ML estimates for real and hypothetical materials (not first-principles results).

With ML-r2SCAN, we obtain for Sr2(BrO3)(BrO4) [Cm] a static relative permittivity of 8.
With ML-HSE06, we obtain for RbAsO3 [Pnna] a static relative permittivity of 6.1.
Calculations on La$_2$NaRbO$_4$ [P4$_2$/nmc, No. 137] with ML-r2SCAN yield a static relative permittivity of 19.
With ML-r2SCAN, we obtain for Gd$_2$BO$_3$N [Pmm2, No. 25] a static relative permittivity of 15.
With ML-PBEsol, we obtain for W$_2$NiO$_7$ [C2/m, No. 12] a static relative permittivity of 18.
With ML-r2SCAN, we obtain for Fe$_2$Ga$_2$Ac$_3$BO$_{12}$ [I$\bar{4}$, No. 82] a static relative permittivity of 22.
With ML-r2SCAN+U and PBEsol+U, we obtain for GeCrRuO$_6$ [P4$_2$nm, No. 102] a static relative permittivity of 25.
With ML-PBEsol, we obtain for ThAlGa$_3$SrN$_6$ [P1, No. 1] a static relative permittivity of 18.
Calculations on Be$_6$Ca$_5$As$_4$Se$_6$ [P$\bar{3}$m1, No. 164] with ML-r2SCAN yield a static relative permittivity of 12.
Calculations on Ir$_2$MnS$_4$ [Fd$\bar{3}$m, No. 227] with ML-r2SCAN and HSE06 yield a static relative permittivity of 11.
Calculations on KNiSc$_2$(AsO$_4$)$_3$·2H$_2$O [C2/c, No. 15] with ML-r2SCAN+U and HSE06 yield a static relative permittivity of 8.
With ML-r2SCAN, we obtain for CaBr$_2$F$_8$ [I$\bar{4}$, No. 82] a static relative permittivity of 8.
Calculations on AuCsS [Cmcm, No. 63] with ML-r2SCAN and r2SCAN+rVV10 yield a static relative permittivity of 7.
With ML-r2SCAN, we obtain for Y$_4$TlNa$_3$Se$_2$S$_6$ [R$\bar{3}$m, No. 166] a static relative permittivity of 16.
With ML-r2SCAN and r2SCAN+rVV10, we obtain for Cs$_2$PdN$_6$H$_{12}$ [P$\bar{3}$, No. 147] a static relative permittivity of 6.4.
Calculations on MgRh$_2$Se$_4$ [R$\bar{3}$m, No. 166] with ML-r2SCAN and r2SCAN+rVV10 yield a static relative permittivity of 17.